1. triclinic NaLiMoO₄ in P1̄, no. 2: ML-r²SCAN m_h* 11.7 m_e
2. monoclinic ErMoF₇ in P2₁/c, no. 14: ML-r²SCAN m_h* 22.1 m_e
3. monoclinic NaSr₂SbO in P2₁/c, no. 14: ML-r²SCAN m_h* 0.41 m_e
4. monoclinic Zn₈Al₈BiAs₇S₈ in Cm, no. 8: ML-r²SCAN m_h* 0.51 m_e